Estimates for ideal, clean interfaces

P-31c Ti3O(10-10) on Fm-3m TaN(100) by ML-r²SCAN+rVV10 => work of separation 2.7 J/m²
P3₁21 IrGe₄ (10-11)/Fm-3m ThN (111) interface by ML-r²SCAN+rVV10 => work of separation 3.2 J/m²